compound & functional & interface energy [J/m²] \\
\hline
TiNi2Ga on diamond(001) & ML-r2SCAN & 3.8 \\